Surrogate-model predictions for real and hypothetical materials (not first-principles results)

copper indium diselenide (CuInSe2) (I-42d, #122), point defect H_i, in the growth that favours it most
functional: ML-r2SCAN with HSE06 band edges
remark: further charges may be stable
formation energy for E_F in the middle of the band gap: 1.47 eV

BiCdO2Br (P21/m)
functional: ML-r2SCAN+D4
static k value: 15.7

Sb2O2BrCl(110) (P4mm, #99)
functional: ML-r2SCAN+rVV10
E_surf: 0.38 J/m2

CuAl2 (101)/Ba2TiO4 (001) stack
functional: ML-r2SCAN+rVV10 with HSE06 band edges
remark: this method failed a lab check
Schottky barrier to the conduction band: 2.18 eV

Sr5Sb2O2 (C2/m, #12), temperature: 300
functional: ML-DFT-r2SCAN
isotropic average of the lattice thermal conductivity tensor at 300 K without isotopic disorder (phonon Boltzmann equation, r2SCAN meta-GGA): 1.42 W/m-K

amorphous Si0.74La0.26O1.1N0.52
functional: an ML model of a learned potential
specific mass: 3.79 g/cm^3

TiSe2 contact to ZrS2 monolayer
functional: ML-r2SCAN+rVV10 with HSE06 band edges
remark: this method failed a lab check
Schottky barrier to the conduction band: 0.48 eV

ZnIn2Te3S (P1)
functional: ML-r2SCAN+rVV10
shear elastic modulus: 18.1 GPa

Fe41Ta37B22 glass
functional: ML-DFT-r2SCAN
remark: a learned potential made the glass
formation energy per atom: -0.03 eV/atom

SrPd(SeO3)2 (C2/c, #15), at 300 K
functional: ML-DFT-r2SCAN
monoisotopic lattice thermal conductivity: 2.37 W/m-K

HgAl2O4 (P2_1/c, #14)
functional: ML-r2SCAN+rVV10
estimated E_g: 2.47 eV

Sr3As2O6 (P-1, #2), at 300 K
functional: ML-DFT-r2SCAN
monoisotopic lattice thermal conductivity: 1.41 W/m-K

Ba4Te3Se (Pmmm)
functional: ML-r2SCAN+rVV10
shear elastic modulus: 19.8 GPa

amorphous Si0.51La0.49O1.11N0.43
functional: ML-r2SCAN with HSE06's shift
remark: a learned potential made the glass; this method failed a lab check
estimated Tauc band gap: 4.35 eV

Zr2Co3Ru (R-3m)
functional: ML-DFT-r2SCAN
ω_p: 3.17 eV

9R perovskite barium metasilicate, point defect As_O
functional: ML-DFT-HSE06
remark: further charges may be stable
(+1/0) donor level above the valence band: 2.39 eV

CuAu (101)/HfSi (210) interface
functional: ML-r2SCAN+rVV10
remark: this method failed a lab check
ideal work of separation: 2.72 J/m2

amorphous Se52Ge25S23
functional: ML-DFT-r2SCAN
remark: a learned potential made the glass
static dielectric constant ε_0: 6.81

amorphous Si88Ti12 oxide
functional: an ML model of a learned potential
specific mass: 2.24 g/cm^3

Sm2Bi3C(101) (Cmcm, #63)
functional: ML-DFT-r2SCAN
E_surf: 0.50 J/m2

SiC2N4 (100) with a CaMg2As2 (0001) overlayer
functional: ML-r2SCAN+rVV10
remark: this method failed a lab check
ideal work of separation: 1.08 J/m2

HfOs2 (Fd-3m, #227), Os/Hf site exchange, charge: 0
functional: ML-DFT-r2SCAN
total energy change on exchanging the positions of two nearby atoms: 2.65 eV

Be3GdRhO6 (R-3c, #167)
functional: ML-DFT-r2SCAN
remark: without LO-TO splitting
highest optical phonon frequency at Γ: 925 cm-1

Ba3ZnSi2(011) (P2_1/c, #14), from the bulk band edges
functional: ML-DFT-r2SCAN
ionization potential (IP): 2.27 eV